Surrogate-model predictions

When F-43m BAs(110) on F-43m ZnS(110) is calculated with ML-estimated r²SCAN+rVV10, the ideal work of separation is 0.63 J/m2.
When Pnma Ni3B(010) on Pm-3m TiRu(110) is calculated with ML-estimated r²SCAN+rVV10, the ideal work of separation is 5 J/m2.
We ran ML-estimated r²SCAN+rVV10 on NbIr₃(111) deposited on Na₂HgO₂(110) (remark: this method failed a lab check: work of separation) and found that its ideal work of separation is 2.27 J/m2.
We ran ML-estimated r²SCAN+rVV10 on Li(110) on YVO4(110) (zircon structure) (remark: this method failed a lab check: a work of adhesion's change between two substrates) and found that its ideal work of separation is 1.3 J/m2.
When I4/m Ti5Se4(100) on R3m NiS(11-20) is calculated with ML-estimated r²SCAN+rVV10, the ideal work of separation is 1.52 J/m2.
We ran ML-estimated r²SCAN+rVV10 on Ru₂B₃(10-10) deposited on Nb₃Pt(110) and found that its ideal work of separation is 5.24 J/m2.
We ran ML-estimated r²SCAN+rVV10 on NbB(010) deposited on FeAl₆(001) and found that its ideal work of separation is 4.13 J/m2.
When AlGa₃N₄(010) [wurtzite (11-20)] deposited on Zn₂PN₃(100) is calculated with ML-estimated r²SCAN+rVV10, the ideal work of separation is 3.81 J/m2.
We ran ML-estimated r²SCAN+rVV10 on Fm-3m TaC(100) on Amm2 KNbO3(010) (remark: this method failed a lab check: work of separation) and found that its ideal work of separation is 1.27 J/m2.
We ran ML-estimated r²SCAN+rVV10 on P42/mnm ZnF2(100) on P-4m2 InGaSb2(100) [zincblende (110)] and found that its ideal work of separation is 0.37 J/m2.
We ran ML-estimated r²SCAN+rVV10 on P-3m1 NiTe2(0001) on Pa-3 PdSb2(100) and found that its ideal work of separation is 0.67 J/m2.
When Cs(111) deposited on α-W(110) is calculated with ML-estimated r²SCAN+rVV10, the ideal work of separation is 0.85 J/m2.
When WC(10-10) deposited on PtGe(011) is calculated with ML-estimated r²SCAN+rVV10, the ideal work of separation is 2.41 J/m2.
We ran ML-estimated r²SCAN+rVV10 on B₁₃C₂(0001) deposited on Bi₃Se₄(0001) and found that its ideal work of separation is 1.98 J/m2.
We ran ML-estimated r²SCAN+rVV10 on Pt₃Sn(111) on Ta-terminated Ta₂N(10−11) (remark: this method has passed no lab check, and failed one on pairs that react) and found that its ideal work of separation is 4.72 J/m2.
We ran ML-estimated r²SCAN+rVV10 on Ga(010) on IrO₂(101) (remark: this method has passed no lab check, and failed one on pairs that react) and found that its ideal work of separation is 3.17 J/m2.